Machine-learning estimates, not calculations

formula & method & remark & work of separation [J/m²] \\
\hline
cubic LaH$_2$ (111) deposited on fcc Au (111) & ML-r²SCAN+rVV10 & - & 2.28 \\
tetragonal Co$_2$B (101) deposited on orthorhombic BiTi$_8$O$_7$ (010) & ML-r²SCAN+rVV10 & - & 3.05 \\
rhombohedral B$_{13}$C$_2$ (01$\bar{1}$5) deposited on tetragonal V$_3$B$_2$ (100) & ML-r²SCAN+rVV10 & - & 4.85 \\
tetragonal WSi$_2$ (101) deposited on cubic CoSi (111) & ML-r²SCAN+rVV10 & - & 3.9 \\
Pm-3m ScRh3(110) on R3c BiAlO3(11-20) & ML-r²SCAN+rVV10 & this method failed a lab check: work of separation & 3.13 \\
cubic CoSi (110) deposited on cubic BeSe (110) & ML-r²SCAN+rVV10 & this method failed a lab check: work of separation & 0.49 \\
orthorhombic ZrPtGe (001) deposited on monoclinic Sr$_2$Ru$_3$O$_{10}$ (100) & ML-r²SCAN+rVV10 & - & 2.27 \\
tetragonal PrOI (001) deposited on rhombohedral RbDyS$_2$ (0001) & ML-r²SCAN+rVV10 & - & 0.14 \\
cubic RbAu (110) deposited on cubic InP (110) & ML-r²SCAN+rVV10 & - & 0.72 \\
WC-type ZrTe (10$\bar{1}$0) deposited on hcp Tl (10$\bar{1}$0) & ML-r²SCAN+rVV10 & - & 0.63 \\
Tl(0001) on WO3(001) (monoclinic tungsten trioxide structure) & ML-r²SCAN+rVV10 & this method failed a lab check: a work of adhesion's change between two substrates & 0.67 \\
tetragonal InBi (001) deposited on fcc Ag (110) & ML-r²SCAN+rVV10 & - & 1.07 \\
cubic ScPt$_3$ (100) deposited on monoclinic MoO$_2$ (010) & ML-r²SCAN+rVV10 & - & 2.34 \\
L21 Co$_2$FeAl (111) deposited on rhombohedral RbDyS$_2$ (0001) & ML-r²SCAN+rVV10 & this method failed a lab check: work of separation & 0.37 \\
CrB-type NiB (010) deposited on orthorhombic PtGeSe (010) & ML-r²SCAN+rVV10 & this method failed a lab check: work of separation & 1.38 \\
cubic LiCl (100) deposited on rhombohedral BaNiF$_6$ (10$\bar{1}$0) & ML-r²SCAN+rVV10 & - & 0.32 \\